# A fitted model's guesses for real and hypothetical materials (not first-principles results)

orthorhombic Mo4SrB4 (space group Pmmn, #59) / ML-r2SCAN / enthalpy of formation -0.32 eV per atom
tetragonal Ni2Cu3Au (space group P4mm, #99) / ML-r2SCAN / G-modulus 55 GPa